Machine-learning estimates, not calculations

At the estimated r2SCAN+rVV10 level, PtAl(110) on a PdHg(101) substrate shows a work of separation of 2.45 J/m².
At the estimated r2SCAN+rVV10 level, Cu(110) on a MgPdF₆(011̄2) substrate (remark: this method failed a lab check: work of separation) shows a work of separation of 2.88 J/m².
According to estimated r2SCAN+rVV10, hexagonal C(0001) on a WSi₂(001) substrate has a work of separation of 0.47 J/m².
According to estimated r2SCAN+rVV10, Ti₅Si₄(100) on a Mo₃Ga(111) substrate has a work of separation of 4.57 J/m².